Machine-learning estimates, not calculations

[ML-HSE06] HfO2 (Pca21), B–W defect pair (B_Hf–W_Hf): binding energy (positive if they attract) (B_Hf(0) + W_Hf(+2) → B_Hf–W_Hf(+2)) = 0.69 eV